Surrogate-model predictions

Task: estimate the ML-estimated HSE06 result for the Va_{Hf}-Y_{Hf} complex in HfO4Si (space group I41/amd).
Answer: E_bind for (Y_{Hf}–Va_{Hf})⁻ from Y_{Hf}⁻ + Va_{Hf}⁰ (positive if bound) 0.14 eV

Q: What does ML-predicted HSE06 give for Sc on Ga's site next to interstitial Mn in wurtzite GaN (space group P63mc)?
A: The E_bind for (Sc_{Ga}–Mn_{i})²⁺ from Sc_{Ga}⁰ + Mn_{i}²⁺ (positive if bound) is 0.31 eV.

Q: What does ML-r²SCAN give for iron diffusing interstitially in bixbyite O3Sc2 (+1 charge state)?
A: The migration barrier is 1.22 eV.

Task: estimate the surrogate HSE06 result for the Cr_{i}-Va_{Hf} complex in o-HfO2 (space group Pca21) (remark: shallow levels aren't counted).
Answer: (2+/0) CTL above the VBM 1.59 eV

Q: What does ML-estimated HSE06 give for the Mn_{Ge}-Bi_{Ge} complex in zincblende Si0.5Ge0.5 (long-range-ordered alloy)?
A: The E_bind for (Bi_{Ge}–Mn_{Ge})⁺ from Bi_{Ge}⁺ + Mn_{Ge}⁰ (positive if bound) is 0.18 eV.

Task: estimate the ML-HSE06 result for the O_{i}-Ga_{i} complex in monoclinic Ga2O3.
Answer: E_bind for Fermi energy at mid-gap (positive if bound) 1.2 eV

Q: What does ML-estimated HSE06 give for the Sn_{In}-Cu_{In} complex in cubic In2O3 (remark: shallow levels aren't counted)?
A: The (+/0) CTL above the VBM is 0.95 eV.

Q: What does ML-HSE06 give for the Y_{Al}-Si_{O} complex in alpha-Al2O3 (space group R-3c)?
A: The E_bind for (Si_{O}–Y_{Al})⁺ from Si_{O}⁺ + Y_{Al}⁰ (positive if bound) is 0.8 eV.